* C2/m As2Te3(100) on Fd-3m C(111): ML-r2SCAN+rVV10 with HSE06 band edges VBO (film − the substrate) 1.16 eV
* Sn0.09375Si0.90625/GaP0.3125As0.6875 heterostructure, (110) orientation, at the in-plane lattice constant of AlAs: ML-HSE06 + SOC (remark: this method failed a lab check) VBO (first layer − the second layer) 0.17 eV
* amorphous SiO2/HfO2 with a mixed-oxide dipole layer (50% Cs, 50% Te): ML-DFT-r2SCAN (remark: a learned potential made the glass; this method failed a lab check; the HfO2 is largely crystalline) shift in threshold voltage -1.497 V
* K3Tl4Cu8S9 [I4_1/a, No. 88]: ML-DFT-r2SCAN modulus of rigidity (G) 15.8 GPa
* Mg7Nb2Te3N7 [Immm, No. 71]: ML-r2SCAN+rVV10 heat of formation -0.94 eV atom⁻¹
* La3OsB7 [Cmcm, No. 63], (170) face: ML-DFT-r2SCAN electron work function 2.83 eV
* Ce2Co15Ni2 [R-3m, No. 166]: ML-DFT-r2SCAN heat of formation -0.04 eV atom⁻¹
* PdGa/BeTe(110) Schottky contact: ML-DFT-r2SCAN interfacial energy per unit area (γ_int) 1.07 J m⁻²
* CsAuHfTe3 [P2_1/m, No. 11]: ML-r2SCAN+rVV10 heat of formation -0.92 eV atom⁻¹
* Sr2MgGe2O7 melilite, (110) face, from the bulk band edges: ML-DFT-r2SCAN ionization potential 6.38 eV
* Mg2TiO4 [Fd-3m, No. 227], (110) face, from the bulk band edges: ML-DFT-HSE06 ionization potential 8.13 eV
* silver containing dissolved zinc at 750 kelvin: ML-DFT-r2SCAN Gibbs free energy of grain boundary segregation -0.14 eV
* La2LuAs2Se [P-3m1]: ML-DFT-r2SCAN heat of formation -1.96 eV atom⁻¹
* In0.3125Ga0.6875As0.375Sb0.625/Ga0.0625Al0.9375Sb heterostructure, (110) orientation, at the in-plane lattice constant of GaSb: ML-HSE06 + SOC (remark: this method failed a lab check) VBO (first layer − the second layer) 0.23 eV
* ML MoTe2 in contact with ZrSiTe: ML-r2SCAN+rVV10 energy per unit area to separate the interface into unrelaxed slabs 0.29 J m⁻²
* ordered MgSn0.5Ge0.5P2 [I-4, No. 82], vanadium substituting for Sn: ML-DFT-HSE06 (remark: further charges may be stable) (+/0) thermodynamic transition level above the valence band edge 0.02 eV
* La2OSeCl2 [R-3m, No. 166], at 300 kelvin: ML-DFT-r2SCAN lattice thermal conductivity without isotope scattering 2.70 W/m-K
* a-Al2O3 covered by crystalline NbW, interfacial oxygen 7 nm⁻²: ML-DFT-r2SCAN (remark: a learned potential made the glass; this method failed a lab check) effective gate work function φ_m,eff 4.68 eV
* tetragonal CsReO4 [I4_1/a, No. 88]: ML-DFT-HSE06 ion-clamped dielectric constant 2.48
* ML HfS2 in contact with Zr(0001): ML-r2SCAN+rVV10 energy per unit area to separate the interface into unrelaxed slabs 2.89 J m⁻²
* Ge0.40625Si0.59375/Ge0.96875Si0.03125 heterostructure, (001) orientation, at the in-plane lattice constant of Si0.25Ge0.75: ML-HSE06 + SOC (remark: this method failed a lab check) VBO (first layer − the second layer) -0.43 eV
* DyTc2Fe10 [Immm, No. 71]: ML-DFT-r2SCAN (remark: 4f levels left out) predicted band gap 0.00 eV
* Sr2CuHgO4 [P4/mmm]: ML-r2SCAN and HSE06 ion-clamped dielectric constant 4.38
* LiBaBSe3 [Cmcm, No. 63]: ML-DFT-r2SCAN high-frequency dielectric constant ε_∞ (r2SCAN) 5.00